Estimates for ideal, clean interfaces

{"compound": "ZnF₂ (101) on top of AlTaO₄ (001)", "method": "ML-predicted r2SCAN+rVV10", "work of separation (WoS) [J/m²]": 2.2}
{"compound": "TiAl (110) on top of Mg (101̄0)", "method": "ML-predicted r2SCAN+rVV10", "work of separation (WoS) [J/m²]": 1.9}